* As52Ti40Ga8 glass: ML-r2SCAN+rVV10 (remark: a learned potential made the glass) energy of formation from the elements -0.63 eV per atom